Estimated by a model fitted to DFT

We ran estimated HSE06 on the complex formed by substitutional antimony on the carbon site and substitutional sulfur on the carbon site (Sb_C–S_C) in 4H-carborundum and found that its binding energy Eb (neutral pair from neutral constituents, positive = bound) is 0.07 eV.
When Al on Hf's site next to Cd on Hf's site in HfSiO4 [I41/amd] is calculated with ML-estimated HSE06, the binding energy Eb (Al_Hf⁻ + Cd_Hf²⁻ → (Al_Hf–Cd_Hf)³⁻, positive = bound) is -0.46 eV.
We ran ML-HSE06 on the complex formed by substitutional lithium on the gallium site and substitutional lanthanum on the gallium site (Li_Ga–La_Ga) in beta-gallia and found that its binding energy Eb (La_Ga⁰ + Li_Ga⁰ → (La_Ga–Li_Ga)⁰, positive = bound) is 1.09 eV.
We ran estimated HSE06 on the complex formed by a gallium substitutional and an iron substitutional (Ga_C–Fe_C) in diamond (carbon) and found that its binding energy Eb (Fe_C⁻ + Ga_C⁻ → (Fe_C–Ga_C)²⁻, positive = bound) is -1.28 eV.
When the complex formed by substitutional titanium on the indium site and oxygen on the zinc site (Ti_In–O_Zn) in indium gallium zinc oxide [P2/m, no. 10] (an ordered alloy) is calculated with ML-estimated HSE06, the binding energy Eb (O_Zn⁰ + Ti_In⁺ → (O_Zn–Ti_In)⁺, positive = bound) is 0.31 eV.
We ran ML-estimated HSE06 on the complex formed by substitutional chlorine on the sulfur site and substitutional silver on the molybdenum site (Cl_S–Ag_Mo) in 2H-molybdenum(IV) sulfide [P6₃/mmc, no. 194] and found that its binding energy Eb (neutral pair from neutral constituents, positive = bound) is 1.67 eV.
When the complex formed by substitutional tin on the hafnium site and substitutional lutetium on the hafnium site (Sn_Hf–Lu_Hf) in baddeleyite-type hafnium dioxide is calculated with estimated HSE06, the binding energy Eb (Lu_Hf⁰ + Sn_Hf⁰ → (Lu_Hf–Sn_Hf)⁰, positive = bound) is 0.15 eV.
When the complex formed by an oxygen self-interstitial and interstitial fluorine (Oᵢ–Fᵢ) in hafnium zirconate [Pc, no. 7] (an ordered alloy) is calculated with estimated HSE06, the binding energy Eb (Fᵢ⁰ + Oᵢ⁺ → (Fᵢ–Oᵢ)⁺, positive = bound) is 0.97 eV.
We ran estimated HSE06 on the complex formed by substitutional tin on the boron site and substitutional oxygen on the nitrogen site (Sn_B–O_N) in h-boron nitride and found that its binding energy Eb (O_N⁺ + Sn_B⁻ → (O_N–Sn_B)⁰, positive = bound) is 3.28 eV.
When the complex formed by an oxygen vacancy and substitutional boron on the aluminum site (V_O–B_Al) in α-aluminium oxide [R3̄c, no. 167] is calculated with ML-HSE06, the binding energy Eb (B_Al⁺ + V_O²⁺ → (B_Al–V_O)³⁺, positive = bound) is 0.77 eV.
When the complex formed by interstitial nitrogen and a zinc substitutional (Nᵢ–Zn_Si) in diamond cubic elemental silicon [Fd3̄m, no. 227] is calculated with ML-HSE06, the binding energy Eb (Zn_Si⁻ + Nᵢ⁰ → (Zn_Si–Nᵢ)⁻, positive = bound) is 1.57 eV.
When the complex formed by interstitial nickel and substitutional sulfur on the oxygen site (Niᵢ–S_O) in cubic indium sesquioxide is calculated with ML-estimated HSE06, the binding energy Eb (S_O⁰ + Niᵢ⁺ → (S_O–Niᵢ)⁺, positive = bound) is 0.2 eV.
When the complex formed by interstitial chromium and a germanium vacancy (Crᵢ–V_Ge) in α-quartz germanium oxide [P3₁21, no. 152] is calculated with surrogate HSE06, the binding energy Eb (V_Ge⁻ + Crᵢ⁺ → (V_Ge–Crᵢ)⁰, positive = bound) is 5.83 eV.
We ran estimated HSE06 on B on Si's site next to interstitial Be in ZrSiO4 [I41/amd] and found that its binding energy Eb (EF at midgap, positive = bound) is 1.88 eV.
When the complex formed by substitutional silicon on the zirconium site and substitutional sodium on the zirconium site (Si_Zr–Na_Zr) in monoclinic zirconium oxide [P2₁/c, no. 14] is calculated with surrogate HSE06, the binding energy Eb (neutral pair from neutral constituents, positive = bound) is 1.9 eV.
When the complex formed by interstitial lithium and substitutional carbon on the silicon site (Liᵢ–C_Si) in β-trisilicon tetranitride is calculated with surrogate HSE06, the binding energy Eb (C_Si⁰ + Liᵢ⁺ → (C_Si–Liᵢ)⁺, positive = bound) is 0.68 eV.